## barium thulium vanadium oxide (BaTmV2O7) (space group No. 74), T/K = 300
ML-r2SCAN+U results
isotopically pure κph: 2.5 W m⁻¹ K⁻¹

## potassium gold sulfide (KAu31S16) (space group No. 166), temperature: 300
ML-DFT (r2SCAN) results
isotope-pure κph at T = 300 K, averaged over directions (BTE, r2SCAN): 0.6 W m⁻¹ K⁻¹

## radium strontium fluoride (Ra2Sr3F10) (space group No. 12), temperature: 300
ML-DFT (r2SCAN) results
isotope-pure κph at T = 300 K, averaged over directions (BTE, r2SCAN): 1.8 W m⁻¹ K⁻¹

## Cs3Ta(O2)4 (space group I-42m), at 300 K
ML-DFT (r2SCAN) results
isotopically pure κph: 0.7 W m⁻¹ K⁻¹